Estimated by a model fitted to DFT

At the ML-estimated r2SCAN level, Ba_B + V_B complex, q = +2 in BAs (zinc-blende) shows a kinetic barrier to long-range diffusion of 3.81 eV.
According to estimated r2SCAN, Ta atom at an interstitial site in the +3 charge state in In2O3 (Ia-3) (bixbyite) has a migration enthalpy of 1.89 eV.
At the estimated r2SCAN level, Cl in interstitial configuration [+1] in MoS2 (P63/mmc) (bulk 2H) shows a migration barrier of 0.69 eV.
At the surrogate r2SCAN level, Y substituting Si and migrating via a Si vacancy in the -1 charge state in SiC (4H) shows a migration barrier of 4.44 eV.
According to ML-predicted r2SCAN, As_i^+1 in ZnTe (zinc-blende) has a diffusion barrier of 0.41 eV.
According to ML-r2SCAN, the +1 state of Pt(i) in ZrO2 (P42/nmc) (tetragonal) has a hopping barrier for long-range diffusion of 1.67 eV.
According to estimated HSE06, Ge_i [-2] in Al2O3 (θ-phase) has a migration barrier of 0.67 eV.
At the ML-r2SCAN level, vacancy-assisted N on Co sites (with V_Co) in hcp Co shows a kinetic barrier to long-range diffusion of 0.88 eV.
At the ML-estimated HSE06 level, the 0 state of Pd atom at an interstitial site in YF3 (orthorhombic) shows a rate-limiting migration barrier of 0.76 eV.
At the ML-r2SCAN level, the 0 state of W_i in BeO (P63mc) (wurtzite) shows a kinetic barrier to long-range diffusion of 1.84 eV.
At the estimated r2SCAN level, chlorine migration by the vacancy mechanism in InP (F-43m) (zinc-blende, on P's site, paired with a vacancy of P, charge +3) shows a rate-limiting migration barrier of 2.23 eV.
At the surrogate r2SCAN level, vacancy-mediated Y_Ru (V_Ru partner) in Ru (P63/mmc) (hcp) shows a migration barrier of 2.53 eV.
At the surrogate r2SCAN level, Pt-site As with an adjacent Pt vacancy in Pt (Fm-3m) (fcc) shows an activation energy for migration of 0.8 eV.
At the surrogate r2SCAN level, the Mn interstitial, q = +2 in TiO2 (rutile) shows a hopping barrier for long-range diffusion of 0.84 eV.
At the ML-r2SCAN level, Ti on interstitial sites in charge state +1 in zinc-blende GaSb shows a migration barrier of 1.34 eV.
According to ML-predicted r2SCAN, Br_i in the -1 charge state in Sc2O3 (bixbyite) has a migration barrier of 1.68 eV.